According to ML-r²SCAN+U+rVV10, Sb3AsS10 (P6_3/m) has a formation energy from the elements of -0.1 eV/atom.

According to ML-r2SCAN, Al4Fe8Er (I4/mmm) has a formation energy from the elements of -0.2 eV/atom.

According to ML-r2SCAN, ScTlS2 (P2_1/m) has a formation energy from the elements of -1.6 eV/atom.

At the ML-PBEsol level, AlZr12Hf2N15 (P4mm) shows a formation energy from the elements of -1.8 eV/atom.